A fitted model's guesses (not first-principles results)

With ML-r2SCAN with HSE06 band edges, we obtain for the interface between Hf3Rh5 and SiGe(110) (remark: this method failed a lab check) an electron injection barrier of 0.7 eV. With ML-r2SCAN on a learned potential's paths, we obtain for vacancy-mediated N self-diffusion in ZrTiN2 (space group P4/mmm) (path: the easiest) a migration energy of 2.0 eV. Calculations on the orthorhombic BaSiO3(001)/hexagonal Ba4Ta2O9(10-10) interface with ML-r2SCAN+rVV10 with HSE06 band edges yield a barrier height for holes going from BaSiO3 to Ba4Ta2O9 of -1.1 eV. With ML-r2SCAN, we obtain for CuAlGeSiAsP3(11-1) (space group P1) a surface energy per unit area of 0.9 J/m².